Task: estimate the ML-DFT-r2SCAN result for LaNi2CdSb2 [I-42d].
Answer: estimated band gap 0.00 eV

Task: estimate the ML-DFT-r2SCAN result for LaCu$_{4}$Ir [Cmmm].
Answer: estimated band gap 0.00 eV

Q: What does ML-r2SCANh give for La$_{3}$Lu$_{4}$GaO$_{12}$ [P-3m1]?
A: The estimated band gap is 5.11 eV.

Q: What does ML-DFT-r2SCAN give for La$_{12}$Bi$_{3}$NbO$_{28}$ [C2/m]?
A: The estimated band gap is 2.17 eV.

Q: What does ML-r2SCAN+U give for InGaFe2F12 [Pm]?
A: The estimated band gap is 3.76 eV.

Task: estimate the ML-r2SCAN+U result for vanadium(IV) sulfate [C2/m].
Answer: estimated band gap 1.25 eV

Q: What does ML-r2SCAN+U give for CuZnNbO$_{4}$ [R-3]?
A: The estimated band gap is 2.01 eV.

Q: What does ML-DFT-r2SCAN give for Sn$_{2}$Ce$_{2}$O$_{7}$ [Fd-3m]?
A: The estimated band gap is 0.09 eV.